Estimates for ideal, clean interfaces

- Y4C5(010)/Ir(100): ML-estimated r²SCAN+rVV10 ideal work of separation (W_sep) 4.4 J/m^2
- CuAl2(110)/ScSi(010): ML-estimated r²SCAN+rVV10 ideal work of separation (W_sep) 2.5 J/m^2